ErZn12/β-Ga2O3(001) by ML-r²SCAN -> interfacial energy γ -0.15 J/m2
tetragonal MgSrO2 (P4/mmm) by ML-r2SCAN0 -> predicted band gap 4.85 eV
rhombohedral NiFeTi2Sb2 (R3m), (11-20) surface plane by ML-r²SCAN -> surface energy per unit area 1.83 J/m2
KNbO3(100) (Amm2) contacted by NbN(100) (Fm-3m) by ML-r2SCAN+rVV10 with HSE06 band edges (remark: this method failed a lab check) -> φ_Bn -0.03 eV
monoclinic SnSrGeO5 (P21/c), neutral missing O atom, O-rich conditions by ML-r²SCAN -> formation energy 3.71 eV
bilayer TaS2Br2 by ML-r2SCAN+rVV10 (remark: this method failed a lab check) -> work of adhesion 0.224 J/m2
amorphous Se85S10Ta5 by ML-r2SCAN+rVV10 (remark: a learned potential made the glass) -> formation energy E_f 0.00 eV per atom
monoclinic Cu8Ge8O7N8S (Cm) by ML-r²SCAN -> electron effective mass 0.48 m0
C32H36N2 (Cm) by ML-r2SCAN+rVV10 -> valence-band hole effective mass 7.5 m0
monoclinic OsAg3Gd6Cl17 (P21) by ML-r2SCAN+rVV10 -> electron effective mass 24.9 m0
ZrSe3(001) (P21/m) contacted by MoO2(10-1) (P21/c) by ML-r2SCAN+rVV10 with HSE06 band edges (remark: this method failed a lab check) -> φ_Bn 0.58 eV
cubic SGe (F-43m) by ML-r2SCAN+rVV10 -> formation energy per atom -0.11 eV per atom
KSb0.5Ta0.5O3/SrSnO3, coherently strained to (001)-oriented LaScO3 by an ML model of a dielectric-dependent hybrid with spin–orbit coupling (remark: this method failed a lab check) -> CBO (SrSnO3 − KTa0.5Sb0.5O3) -0.56 eV
YSe/CdZnTe2(001) by ML-r²SCAN -> interfacial energy γ -0.47 J/m2
rhombohedral cesium hexafluoroarsenate (R-3m) by ML-r²SCAN -> formation energy per atom -2.67 eV per atom
orthorhombic CoNaSeI (Pmma), Na vacancy (v_Na) diffusion, ion charge: 1, path: the easiest by ML-HSE06 on a learned potential's paths -> diffusion barrier 0.29 eV
orthorhombic InAu2Mg3 (Pmc21), neutral missing Mg atom, Mg-rich conditions by ML-r²SCAN -> formation energy 0.95 eV
amorphous Sc2O3-Y2O3-TiO2 (molar ratio 61.5:30.8:7.7) by an ML model of a learned potential -> density 4.26 g/cm3
hexagonal Re3PtZr2 (P63/mmc), (21-30) surface plane by ML-r²SCAN -> WF 4.08 eV
Y2Ni3Al9 (C2/c) by ML-r²SCAN -> bulk modulus 115 GPa
tetragonal NiSc2Na6F15 (P4/m) by ML-r2SCAN+U -> electron effective mass 24.7 m0
crystalline Tc3Au gate on amorphous ZrO2, with 7 O/nm² at the interface by ML-r²SCAN (remark: a learned potential made the glass) -> work per unit area to separate the interface without relaxation 2.39 J/m2
monoclinic scandium tantalate (P2/c), Al interstitial by an ML model of the study of a defect (r2SCAN, against HSE06's band edges) (remark: further charges may be stable) -> defect formation enthalpy at mid-gap E_F under the growth conditions most favourable to the defect -1.33 eV
cubic Zr7TaTe8 (Fm-3m), neutral missing Te atom, Te-rich conditions by ML-r²SCAN -> formation energy 3.17 eV
BaTiO3/Pb0.5Ba0.5SnO3, coherently strained to (001)-oriented KTa0.5Nb0.5O3 by an ML model of a dielectric-dependent hybrid with spin–orbit coupling (remark: this method failed a lab check) -> CBO (Ba0.5Pb0.5SnO3 − BaTiO3) -0.12 eV
amorphous Te86In10Ge4 by ML-r²SCAN (remark: a learned potential made the glass) -> dielectric constant κ (static) 36.0
trigonal Sn6CaCs3C6 (P-31m) by ML-r²SCAN -> bulk modulus 37.7 GPa
CrPt3/CdZnTe2(001) by ML-r²SCAN -> interfacial energy γ 0.83 J/m2
Cu(111) on top of Fe2P-type Pd2Si(11−21) by ML-r2SCAN+rVV10 (remark: this method failed a lab check) -> interfacial work of separation 3.06 J/m2
orthorhombic CsNi3P4O12·4H2O (Imm2) by ML-r²SCAN (remark: without LO-TO splitting) -> maximum zone-center phonon frequency (no LO-TO splitting) 3775 cm⁻¹
AlMoO4 (P-421m), (110) surface by ML-r2SCAN+U -> ionization potential 6.09 eV
hexagonal cesium nickel bromide (P63/mmc), (10-12) surface plane, from the bulk band edges by ML-r2SCAN+U+rVV10 -> ionization potential 6.71 eV